Estimated by a model fitted to DFT

* BaB2Se6 (001) (Cmce) on top of TlInSe2 (110) (I4/mcm): estimated r2SCAN+rVV10 ideal work of separation 0.3 J/m²
* P21/m TaSe3(10-2) on I-42d CdSnP2(110): estimated r2SCAN+rVV10 (remark: this method failed a lab check: work of separation) ideal work of separation 0.49 J/m²
* Pd4Se (001) (P-421c) on top of RbF (100) (Fm-3m): estimated r2SCAN+rVV10 (remark: this method failed a lab check: work of separation) ideal work of separation 0.56 J/m²
* BaO (100) (Fm-3m) on top of NaF (100) (Fm-3m): estimated r2SCAN+rVV10 ideal work of separation 0.35 J/m²